Estimates, from a fitted model

# ML-estimated band gap [electronvolts]
AgAl(MoO<sub>4</sub>)<sub>2</sub> (No. 2) is 3.0
Cs<sub>2</sub>PbCl<sub>4</sub>I<sub>2</sub> is 2.2
BaLi<sub>2</sub>TiO<sub>4</sub> is 5.0
EuFO is 3.6
Cd<sub>5</sub>B<sub>5</sub>ClO<sub>12</sub> is 4.1
Mg<sub>5</sub>V<sub>2</sub>O<sub>10</sub> is 3.4
Ba<sub>11</sub>N<sub>10</sub>Si<sub>2</sub> is 1.4
CsCe$_2$KSe$_4$ is 2.4
Ti<sub>0.99</sub>V<sub>0.01</sub>O<sub>2</sub> is 3.2
Gd<sub>2</sub>ZnTe<sub>4</sub> is 1.0
Pr<sub>5</sub>AgO<sub>8</sub> is 3.5
MnNiAu<sub>2</sub>O<sub>4</sub> is 1.1
Ba<sub>0.19</sub>Ca<sub>1.81</sub>ZnWO<sub>6</sub> is 3.6
Ta<sub>2</sub>ZnSe<sub>6</sub> is 0.55
F<sub>2</sub> is 6.1
NaSi<sub>0.04</sub>Zn<sub>0.96</sub>P is 1.8
SrGdAgTe<sub>3</sub> is 1.5
KS<sub>0.96</sub>Se<sub>0.04</sub> is 2.2
Pb0.4Sr0.6S is 2.0
S0.6Se0.4 is 2.2
Ca<sub>3</sub>Se<sub>2</sub>Cl<sub>2</sub> is 4.1
Al<sub>3</sub>Cr<sub>2</sub>N<sub>11</sub>Sr<sub>9</sub> is 1.5
CuPO<sub>3</sub> is 3.6
Nd<sub>3</sub>CSe<sub>3</sub>Cl<sub>7</sub> is 3.1
Ba<sub>5</sub>Tm<sub>7.52</sub>Ti<sub>0.48</sub>Zn<sub>4</sub>O<sub>21</sub> is 4.3
Sr<sub>5</sub>Ir<sub>2</sub>O<sub>9</sub> is 0.39
Li<sub>4</sub>Eu<sub>3</sub>Hf<sub>2</sub>In<sub>3</sub>O<sub>15</sub> is 3.2
NiC<sub>2</sub>N<sub>2</sub>O<sub>2</sub> (No. 12) is 3.5
Er<sub>0.99</sub>Nd<sub>0.01</sub>In<sub>3</sub>O<sub>6</sub> is 3.4
RbTbTe2 is 2.2
Ba0.33Pb0.67F2 (Fm-3m) is 5.6
Er<sub>0.07</sub>Lu<sub>0.93</sub>PO<sub>4</sub> is 8.5